We used a machine-learned model to estimate what the named method would give for every value below; these are not calculations or measurements. Some random noise has been added.

Checked the surrogate DFT-HSE06 pair binding energy (neutral defects, isolated defects minus complex) for the nitrogen–hafnium complex (N(Te)–Hf(i)) in zinc-blende ZnTe and got 2.9 eV.
The surrogate DFT-r2SCAN prediction for the segregation energy (negative when the best interface site is more stable than a site inside the semiconductor) of the aluminum interstitial at the buried interface of Sc$_3$Si$_5$-covered SiGe(110) (remark: an idealized interface) is about -2.3 eV.
As for the magnesium–cadmium complex (MgSi–CdN) in sinoite (N2OSi2), the binding energy for neutral pair from neutral constituents (isolated defects minus complex) with surrogate DFT-HSE06 comes out at 4.4 eV.
The entry for Cr$_3$Si on Si(100) with an extra tantalum atom between lattice sites at the interface (remark: an idealized interface) records the surrogate DFT-r2SCAN interfacial segregation energy (energy at the preferred interface site, taking the semiconductor interior as zero) as -3.21 eV.
The value we adopt for the surrogate DFT-HSE06 pair stabilization energy (energy saved by combining two neutral defects into a neutral complex) of a complex of an adsorbed chromium atom and an extra tungsten atom on the monolayer at nearest-neighbour separation in monolayer MoS$_2$ is 3.4 eV.
According to surrogate DFT-r2SCAN, the work of separation for a film of Ru(0001) on CdF$_2$(111) with aluminum at a coverage of 1/2 ML at the interface (remark: not checked against measurements) equals about 1.6 J/m2.
What does surrogate DFT-HSE06 give for the pair binding energy for neutral defects (positive = bound) of Fe on Sn's site next to interstitial Mn in rutile SnO2 (P42/mnm)? about 3.6 eV.
Modelling niobium at an interstitial site added to a cluster of four C substituted next to a vacancy in Ge with surrogate DFT-HSE06, one finds that the trap binding energy (last interstitial only, all species neutral, positive if trapped) is 5.2 eV.
Property: complex binding energy (positive if bound) for neutral defects; system: the Feᵢ-Moᵢ complex in 2H-tungsten(IV) selenide (P6₃/mmc); surrogate DFT-HSE06 value: 1.3 eV.
For the dopant segregation energy (best interface site relative to the semiconductor interior, negative if the interface is preferred) of the Zn_Si substitutional defect at the boundary between Si(111) and a film of Mo$_3$Ge (remark: an idealized interface), surrogate DFT-r2SCAN yields -1.8 eV.
For reference, the surrogate DFT-HSE06 trapping energy (energy released when the neutral cluster binds one more neutral interstitial) for an interstitial fluorine atom bound to the Se4V complex in α-Ge is about 1.04 eV.
In this work, the binding energy Eb (neutral defects, positive = bound) for the Al–N complex (Alᵢ–Nᵢ) in zinc-blende SiGe (atomically ordered alloy) at the surrogate DFT-HSE06 level is 2.8 eV.
The table lists the surrogate DFT-HSE06 binding energy Eb for neutral pair from neutral constituents (positive = bound) for a defect pair of chlorine in an interstitial position and molybdenum in an interstitial position in zinc-blende cadmium(II) telluride as 1.64 eV.
As for an interface holding manganese at an areal density of 12.4 nm^-2 between Zn(0001) and Al-terminated Ti$_2$AlC(0001) (remark: this method has passed no lab check, and failed one on pairs that react), the relaxed work of separation (cost per unit area of detaching the film, with the impurity on the more favourable face) with surrogate r2SCAN+rVV10 comes out at 3.70 J/m2.
The surrogate DFT-r2SCAN segregation energy (best interface site versus semiconductor bulk, negative values favour pile-up) for an extra lithium atom between lattice sites at the interface between Gd$_3$Si$_5$ (AlB2 type with ordered vacancies) and Ge(110) (remark: an idealized interface) is about -0.60 eV.
Method: surrogate DFT-HSE06; property: E$_{bind}$ for neutral pair from neutral constituents (positive = bound); structure: the (Na$_\text{i}$ + Na$_\text{i}$) complex in zinc blende Si$_{0.5}$Ge$_{0.5}$ (chemically ordered alloy); value: about 0.6 eV.
Q: What is the surrogate DFT-r2SCAN segregation energy (final minus initial energy as the dopant leaves the semiconductor interior for the best interface site) for a single manganese interstitial at an interface site in the NiGe/Si(111) stack (remark: an idealized interface)? A: about -1.9 eV.
